Estimates from a network trained on simulations for real and hypothetical materials (not first-principles results)

| Compound | Space group | System | Method | Remark | Result |
|---|---|---|---|---|---|
| SiN0.36O1.45/4H-SiC | - | - | ML-r²SCAN with hybrid band edges | a learned potential made the glass; this method failed a lab check | CBO (barrier for electrons) 2.7 eV |
| film of AlGaAs2 (112) (P-4m2) [zincblende (110)] on PbSe (100) (Fm-3m), lattice match 2 | - | - | ML-r²SCAN+rVV10 | this method failed a lab check | W_sep 0.4 J m-2 |
| PrBa2SbO6 | Fm-3m | (110) surface plane | ML-r²SCAN | 4f levels left out | ionization potential 5.2 eV |
| RbTlAt4 | I4mm | temperature: 300 | ML-r²SCAN | - | r2SCAN-BTE orientationally averaged lattice thermal conductivity at 300 K in the isotopically pure limit 0.24 W/(m K) |
| ZrZnN2 | R-3m | - | ML-evGW0 | - | predicted electronic band gap 2.7 eV |
| Sb (0001) (R-3m)/AlInN2 (100) (Pmc21) [wurtzite (11-20)] contact, lattice match 2 | - | - | ML-r²SCAN+rVV10 with HSE06 band edges | this method failed a lab check | n-type Schottky barrier 0.8 eV |
| Y4PSe2S | P-6m2 | - | ML-r²SCAN | - | incompressibility 87 GPa |
| film of TiO (001) (C2/m) on YCu5 (0001) (P6/mmm) | - | - | ML-r²SCAN+rVV10 | this method failed a lab check | W_sep 2.5 J m-2 |